Surrogate-model predictions

zinc-blende ZnS (space group F-43m), Ti substituting for Zn and the Al-on-Zn substitution on neighbouring sites by ML-predicted HSE06 => binding energy when E_F lies at mid-gap -0.29 eV
o-HfO2 (space group Pca21), F_O-Se_O pair by ML-predicted HSE06 (remark: shallow levels aren't counted) => thermodynamic +1/-1 level above the valence band 5.31 eV
m-ZrO2, Sc_Zr-W_Zr complex by ML-HSE06 (remark: shallow levels aren't counted) => ε(+1/0) − E_V 3.16 eV
3C-SiC (space group F-43m), complex of beryllium replacing a silicon atom and a phosphorus atom occupying a silicon site by ML-estimated HSE06 => E_B (neutral) 2.37 eV